Estimates for ideal, clean interfaces

crystal, method, remark, interfacial work of separation [J m-2]
Im-3m Ta(100) on P63/mmc MoS2(0001), ML-predicted r2SCAN+rVV10, this method failed a lab check: work of separation, 2.23